| crystal | space group | theory | bulk modulus [GPa] |
|---|---|---|---|
| monoclinic Cr<sub>4</sub>Rh<sub>9</sub>Au<sub>5</sub> | P2/m, #10 | ML-r²SCAN+rVV10 | 202 |